ML-r2SCAN gives monoclinic Cd2Te3O9 in P21/c an optical index n of 2.12. ML-HSE06 predicts that monoclinic CaEuHfCO6 in P21 has an optical index n of 1.87. ML-HSE06 gives CrGa2WO8 in P42/mnm an optical index n of 2.40. ML-r2SCAN+U and HSE06 gives MnGa2WO8 in Cmmm an optical index n of 2.34. ML-r2SCAN and r2SCAN+rVV10 predicts that orthorhombic In3Se2S in Pnnm has an optical index n of 3.05. ML-r2SCAN gives orthorhombic Mn2(LaS4)(TeS3) in Fdd2 an optical index n of 3.08. ML-r2SCAN and HSE06 predicts that hexagonal Tl2In3Ru2O10 in P-6m2 has an optical index n of 2.62. ML-HSE06 predicts that cubic potassium sulphide (K2S) in Fm-3m has an optical index n of 1.69. ML-HSE06 gives MgV4O8 in C2 an optical index n of 2.21. ML-r2SCAN, of the electrons alone, at long wavelengths gives Cd3La4O9 in Pmmm an optical index n of 2.15. ML-HSE06 predicts that orthorhombic Zn2ZrO4 in Imma has an optical index n of 1.99. ML-HSE06 gives orthorhombic aluminium vanadate (AlVO4) in Cmm2 an optical index n of 2.25.